# A fitted model's guesses for real and hypothetical materials

According to ML-r²SCAN, Ti₂Mn₃Si (space group R3̄m, no. 166) has a real part of the relative permittivity at 633 nm of 0.1.
According to ML-r²SCAN, La₃IrGe₂ (space group Pnma, no. 62) has a real part of the relative permittivity at 633 nm of 6.2.
At the ML-r²SCAN level, SrAu₃Ag₂ (space group P6/mmm, no. 191) shows a real part of the relative permittivity at 633 nm of -10.5.
According to ML-r²SCAN, LaRuCuIn2 (space group P4/nmm) has a real part of the relative permittivity at 633 nm of -6.0.